Surrogate-model predictions for materials that may not exist (not first-principles results):

When Ta₃Be₁₆C₁₀ [P4/mmm] is calculated with ML-r²SCAN, the bulk modulus B is 230 GPa. When the Cd(0001)/baddeleyite-type ZrO₂(001) interface is calculated with ML-r2SCAN+rVV10 with HSE06 band edges, the Schottky barrier Φn is 0.91 eV. When InMnVO6 [P312] is calculated with ML-r2SCAN, quasi-harmonic to first order, the average linear CTE at 300 K (r2SCAN) is 7.5 ppm/K. We ran ML-r2SCAN+rVV10 on a learned potential's paths on migration of the C vacancy in C₁₆H₁₃ClO₂ [P1] (ion charge: 1, path: the easiest) and found that its barrier height for migration is 0.93 eV. When Cd₂TeS (100) [Pmc2₁] is calculated with ML-r2SCAN+D4, the ionization potential (IP) is 5.81 eV. We ran ML-r2SCAN+rVV10 with HSE06 band edges on Pm-3m NbRh3(100) on Fm-3m ThO2(111) (remark: this method failed a lab check) and found that its Schottky barrier Φn is 2.19 eV. When the Au(111)/LiF(001) interface is calculated with ML-r2SCAN+rVV10 with HSE06 band edges, the Schottky barrier Φn is 6.63 eV. When SmAsO (101) [P2₁/m] is calculated with ML-r²SCAN, the workfunction is 3.77 eV.